Estimated by a model fitted to DFT

* SiC, substitutional O on the Si sublattice diffusing with a Si vacancy in the +1 charge state, 4H: ML-r2SCAN diffusion barrier 5.76 eV